Estimates, from a fitted model

# ML-estimated total thermal conductivity [W/(cm K)]
CuMnO₃: 0.0483
K₄Te₂MoSeS: 0.0089
RbNbSi3O9: 0.0224
HoNdPd: 0.069
Zn₃Ta₂S₈: 0.0149
Ca3Zr2S7: 0.0173
Tl₃Sc₃Na₂TeS₆: 0.0104
Co₃Hf₃Sb₄: 0.0466
CuCo₀.₃Sn₁.₇S₄: 0.0115
GdDy₀.₂₅Te₀.₇₅: 0.0349
K3Na0.25Li0.75W2O8: 0.0129
KAgI2: 0.00409
ScKSe2: 0.0275
Ta₃Te₂RhO₁₅: 0.0424
In₄GeSb₁.₉₇As₀.₀₃Te: 0.0253
BiAl₃O₆ [P2₁/c, monoclinic]: 0.0374
Hf₀.₈₉Ti₀.₁₁Zn₂: 0.182
Al₁₂Tb₄Ge₇O₂₆: 0.085
Bi₁₀CdLa₁₅K: 0.0072
PtNa₂Se₂: 0.0138
Ba₀.₄Eu₀.₆Co₁.₉As₂ [I4/mmm, tetragonal]: 0.096
V₀.₉₂₁₅Ni₀.₀₄₈₅Sb₂: 0.0328
Cd₂GdSb₂: 0.0208
AgVSeO₆: 0.0143
Dy3Ho5O12: 0.055
InSCl: 0.0197
BiNiO₂: 0.202
GaNbSe₂: 0.054
SmCoGd4Sb6: 0.0387
Mg₂Ge₀.₇₅Si₀.₂₅: 0.0390
KYW₂S₈: 0.0164
CdNi2S2: 0.110